{"compound": "monoclinic Pd₄GaAg₅", "space_group": "#12", "method": "ML-r2SCAN meta-GGA", "mean imaginary part of the interband dielectric function from 800 to 2500 nm": 27}
{"compound": "monoclinic Pd₂TaTe₆", "space_group": "#12", "method": "ML-r²SCAN+rVV10", "mean imaginary part of the interband dielectric function from 800 to 2500 nm": 29}
{"compound": "orthorhombic Ca₂Ag₇", "space_group": "#63", "method": "ML-r2SCAN meta-GGA", "mean imaginary part of the interband dielectric function from 800 to 2500 nm": 42}
{"compound": "YMg7", "space_group": "I4/mmm", "method": "ML-r2SCAN meta-GGA", "mean imaginary part of the interband dielectric function from 800 to 2500 nm": 52}